ML-r2SCAN with HSE06 band edges gives Y5Ge3 on 6H-SiC(000-1) (remark: this method failed a lab check) a barrier height Φ_Bn of 1.76 eV.
ML-r2SCAN+rVV10 predicts that a film of AlInN2(010) [wurtzite (10-10)] on SnMoO4(010) [Pnna] (remark: this method failed a lab check) has an interface separation energy of 1.04 J/m2.
an ML model of the study of adsorption in HSE06 (starting from r2SCAN's structures) gives the (001) facet of yttrium scandium telluride (Y3ScTe4) (Cmmm) a DFT-HSE06 adsorption energy of atomic hydrogen of -0.28 eV.
ML-RPBE predicts that the (100) facet of spinel Cr2MgO4 has an E_ads(H) from RPBE of -0.02 eV.
ML-r²SCAN predicts that Ni3IrPd2Ga3 intermetallic (P-62m) has a shear elastic modulus of 55 GPa.
ML-r2SCAN+rVV10 predicts that monolayer MoTe2 on Rh(110) has an unrelaxed work of separation W_sep of 1.76 J/m2.
ML-r²SCAN gives the (111) surface of LaHg2Ga3 (Cmcm) an O adsorption energy (r2SCAN) of -1.10 eV.
ML-r²SCAN predicts that Ta as a dilute alloying solute in Ru (P63/mmc) has an E_sol relative to the pure solute element of -0.71 eV.
ML-r2SCAN+rVV10 predicts that sodium silver vanadium chloride (Na4Ag2VCl8) (I4/mmm) has an electron band mass of 0.48 m0.
ML-r2SCAN+rVV10 gives K4Au2BiAs (Amm2) a bulk modulus B of 21.7 GPa.
ML-r²SCAN gives amorphous In52As30Si18 oxide (remark: a learned potential made the glass) a static relative permittivity ε_r of 11.2.
ML-r2SCAN+rVV10 gives a film of Sr(0001) on PtSb(10-10), lattice match 3 (remark: this method failed a lab check) an interface separation energy of 2.02 J/m2.
ML-r2SCAN+rVV10 gives Ag(001) on MoC(10−11) (tungsten carbide structure) (remark: this method failed a lab check) a work of interfacial separation per unit area of 2.33 J/m2.
ML-r2SCAN+U predicts that KMn3VPbCl11 (P21/c) has a ΔH_f of -1.67 eV/atom.
ML-r2SCAN+rVV10 gives amorphous Ca8Se73Te19 (remark: a learned potential made the glass) a per-atom formation energy of -0.07 eV/atom.
ML-r2SCAN+rVV10 with HSE06 band edges gives erbium substituting for zinc (Er_Zn) in In5Zn12Sb4As6P3 (I-4) (at the allowed chemical potentials that minimize its formation energy) (remark: further charges may be stable) a defect formation energy at mid-gap of 1.75 eV.
ML-r²SCAN predicts that V in contact with SiO2 (remark: a learned potential made the glass; this method failed a lab check) has an EWF of 3.92 eV.
ML-r2SCAN with HSE06 band edges predicts that Ti5Ge3 on Ge(110) (remark: this method failed a lab check) has a barrier height Φ_Bn of 0.52 eV.
ML-HSE06 gives TaIBr4 (Pmmn) an estimated band gap E_g of 2.40 eV.
ML-HSE06 predicts that O vacancy in Ba3W2O9 (C2/c) (remark: further charges may be stable) has a (0/+) charge transition level above the VBM of 3.83 eV.
an ML model of an optimally tuned hybrid with spin-orbit coupling gives CdSr3C4N8 (C222) an estimated band gap E_g of 5.23 eV.
ML-PBEsol predicts that CoSn3 intermetallic (Pm-3m) has a bulk resistivity at room temperature of 26.3 μΩ·cm.
ML-r2SCAN+rVV10 with HSE06 band edges gives the ScSi(001)/Sr2ZnN2(001) contact (remark: this method failed a lab check) a barrier height Φ_Bn of 0.26 eV.
ML-r²SCAN predicts that a neutral vacant oxygen site (Va_O) in InB4O7 (Pmn21) (at the O-rich extreme) has a formation enthalpy of 4.77 eV.
ML-r2SCAN with HSE06's shift gives amorphous Y43Si30Ba18Ti9 oxide (remark: a learned potential made the glass; this method failed a lab check) an estimated optical band gap (Tauc) of 4.76 eV.
ML-r²SCAN predicts that the ScGa–SiGe(110) interface has an interfacial energy σ of -0.12 J/m2.
ML-r²SCAN gives amorphous B14Co5Fe65Ni16 (remark: a learned potential made the glass) a per-atom formation energy of 0.04 eV/atom.
ML-r2SCAN with HSE06 band edges predicts that aluminum substituting for magnesium (Al_Mg) in calcium magnesium sulfide (Ca3MgS4) (P4/mmm) (at the allowed chemical potentials that minimize its formation energy) (remark: further charges may be stable) has a defect formation energy at mid-gap of 0.29 eV.
ML-r2SCAN with HSE06 band edges predicts that oxygen substituting for fluorine (O_F) in cadmium tin fluoride (CdSnF6) (R-3) (at the allowed chemical potentials that minimize its formation energy) (remark: further charges may be stable) has a defect formation energy at mid-gap of 2.12 eV.
ML-r²SCAN gives lithium zinc arsenide (LiZnAs) (F-43m) a high-frequency dielectric constant of 10.2.
ML-r²SCAN gives magnesium manganese oxide (Mg2Mn3O8) (P63mc) a ΔH_f of -2.30 eV/atom.
ML-r2SCAN+rVV10 with HSE06 band edges predicts that Fm-3m Co2MnGe(110) on Pnma Ca2GeO4(101) (remark: this method failed a lab check) has a barrier height Φ_Bn of 1.88 eV.